Machine-learning estimates, not calculations

With ML-estimated HSE06, we obtain for a N_As substitution beside Ge replacing a Ga atom in zinc-blende GaAs (remark: shallow levels aren't counted) a transition level above valence band (0/-1) of 1.13 eV.
With surrogate HSE06, we obtain for the K_Si-C_i pair in beta-Si3N4 (remark: shallow levels aren't counted) a (0/-1) level measured from the valence band maximum of 2.18 eV.
With surrogate HSE06, we obtain for a single Fe interstitial paired with the Be_Al substitutional defect at nearest-neighbour distance in α-Al2O3 (remark: shallow levels aren't counted) a transition level above valence band (0/-1) of 5.61 eV.
Calculations on Be replacing a Zr atom next to Ni in place of one Zr atom in monoclinic ZrO2 [P21/c] with surrogate HSE06 (remark: shallow levels aren't counted) yield a +1/0 level relative to the VBM of 0.63 eV.
With ML-predicted HSE06, we obtain for Cl at an interstitial site and the Ga interstitial side by side in wurtzite GaN (remark: shallow levels aren't counted) a thermodynamic +3/+2 level above the valence band of 1.03 eV.
With surrogate HSE06, we obtain for Sn on Ga's site next to interstitial Cr in β-Ga2O3 (remark: shallow levels aren't counted) a +4/+3 thermodynamic level (from VBM) of 1.02 eV.
Calculations on a complex of C replacing an O atom and Li on the Mg site in MgO [Fm-3m] with ML-HSE06 (remark: shallow levels aren't counted) yield a +5/+3 thermodynamic level (from VBM) of 1.3 eV.
With ML-predicted HSE06, we obtain for the As_N-Li_Al complex in wurtzite AlN [P63mc] (remark: shallow levels aren't counted) a transition level above valence band (0/-1) of 2.23 eV.